Estimated by a model fitted to DFT

| Crystal | Theory | Remark | Result |
|---|---|---|---|
| Fm-3m HoS(100) on Pnma CaTiO3(010) | ML-r2SCAN+rVV10 | this method failed a lab check: work of separation | work of separation per unit area 2.6 J m⁻² |
| monoclinic Te₂O₅(001) on a cubic GaP(110) substrate | ML-r2SCAN+rVV10 | - | work of separation per unit area 1.1 J m⁻² |
| rhombohedral NiS(11-20) on an orthorhombic Cu₃Sn(001) substrate | ML-r2SCAN+rVV10 | - | work of separation per unit area 1.4 J m⁻² |
| orthorhombic W₂C(101) on a phase III KNO₃(11-20) substrate | ML-r2SCAN+rVV10 | this method failed a lab check: work of separation | work of separation per unit area 1.4 J m⁻² |
| L12 ScRh₃(100) on a hexagonal V₂AlC(10-10) substrate | ML-r2SCAN+rVV10 | - | work of separation per unit area 3.8 J m⁻² |
| cubic LuPd(110) on a tetragonal TiAl(101) substrate | ML-r2SCAN+rVV10 | - | work of separation per unit area 2.7 J m⁻² |
| CsCl-type HoHg(110) on a rhombohedral KPrS₂(10-14) substrate | ML-r2SCAN+rVV10 | this method failed a lab check: work of separation | work of separation per unit area 0.9 J m⁻² |
| hexagonal MoS₂(0001) on a trigonal Hf₂N₂S(0001) substrate | ML-r2SCAN+rVV10 | - | work of separation per unit area 0.4 J m⁻² |
| Ag(111) deposited on corundum-type Al₂O₃(01−12) | ML-r2SCAN+rVV10 | this method failed a lab check: a work of adhesion's change between two substrates | interface separation energy 0.8 J m⁻² |
| hexagonal Nb₃S₄(10-10) on a Td-WTe₂(001) substrate | ML-r2SCAN+rVV10 | - | work of separation per unit area 1 J m⁻² |
| tetragonal Nb₂₁S₈(110) on a rhombohedral RbHoSe₂(10-14) substrate | ML-r2SCAN+rVV10 | this method failed a lab check: work of separation | work of separation per unit area 1.4 J m⁻² |
| orthorhombic CoB(001) on a hexagonal Be(0001) substrate | ML-r2SCAN+rVV10 | - | work of separation per unit area 4.3 J m⁻² |